# Neural-network predictions for possibly hypothetical materials (not simulated directly)

[ML-r2SCAN+rVV10] orthorhombic Cs3RbPb2Sn2 intermetallic [#73], (100)-oriented surface, from the bulk band edges: E_vac − E_VBM = 2.1 eV
[ML-r2SCAN+U] monoclinic Cu2Ti4O9 (copper titanium oxide) [#12], (311)-oriented surface, from the bulk band edges: E_vac − E_VBM = 5.8 eV
[ML-DFT-HSE06] monoclinic Be2Si2As3P [#5], (110)-oriented surface, from the bulk band edges: E_vac − E_VBM = 5.4 eV
[ML-r2SCAN+rVV10] orthorhombic Rb2Al2Sb3 (rubidium aluminum antimonide) [#61], (001)-oriented surface, from the bulk band edges: E_vac − E_VBM = 2.7 eV
[ML-DFT-r2SCAN] Fe3Ga2Si3 [P-1], (010) surface, from the bulk band edges: E_vac − E_VBM = 4.6 eV
[ML-r2SCAN+rVV10] Cr3GeSb3Se3S9 [P21], (100) surface, from the bulk band edges: E_vac − E_VBM = 5.6 eV
[ML-DFT-HSE06] monoclinic PtTi2O6 (platinum titanium oxide) [#14], (010)-oriented surface, from the bulk band edges: E_vac − E_VBM = 8.1 eV
[ML-DFT-HSE06] monoclinic CaIn2F8 (calcium indium fluoride) [#12], (20-1)-oriented surface, from the bulk band edges: E_vac − E_VBM = 11.2 eV
[ML-DFT-HSE06] cubic MgBeHfO4 (magnesium beryllium hafnium oxide) [#229], (321)-oriented surface, from the bulk band edges: E_vac − E_VBM = 7.1 eV
[ML-DFT-HSE06] Sr2CdMoO6 [P21/c], (10-1) surface, from the bulk band edges: E_vac − E_VBM = 7.1 eV
[ML-DFT-r2SCAN] monoclinic Ba3Ga2As4 (barium gallium arsenide) [#15], (10-1)-oriented surface, from the bulk band edges: E_vac − E_VBM = 3.4 eV
[ML-DFT-r2SCAN] rhombohedral LiZnSCl [#160], (0001)-oriented surface, from the bulk band edges: E_vac − E_VBM = 7.2 eV
[ML-DFT-HSE06] Ba2Re6S11 [R-3c], (10-14) surface, from the bulk band edges: E_vac − E_VBM = 4.8 eV
[ML-DFT-HSE06] Ba3Zr2S7 [I4/mmm], (103) surface, from the bulk band edges: E_vac − E_VBM = 5.6 eV
[ML-DFT-r2SCAN] rhombohedral RaPtF6 (radium platinum fluoride) [#166], (10-10)-oriented surface, from the bulk band edges: E_vac − E_VBM = 8.0 eV
[ML-DFT-HSE06] rhombohedral manganese metagermanate [#148], (01-12)-oriented surface, from the bulk band edges: E_vac − E_VBM = 6.4 eV